Surrogate-model predictions

R-3m RbNdS2(10-14) on I-42m Cu2CdGeTe4(001) | surrogate r2SCAN+rVV10 | ideal work of separation 0.57 J m-2
Mn5Si3-type Y5Si3(0001)/hexagonal Zr5Al3C(0001) junction | surrogate r2SCAN+rVV10 | ideal work of separation 3 J m-2
I4/mmm In(101) on Fm-3m K2Te(110) | surrogate r2SCAN+rVV10 (remark: this method failed a lab check: work of separation) | ideal work of separation 0.46 J m-2
cubic AlP(111)A/trigonal Pr2O3(0001) junction | surrogate r2SCAN+rVV10 | ideal work of separation 1.87 J m-2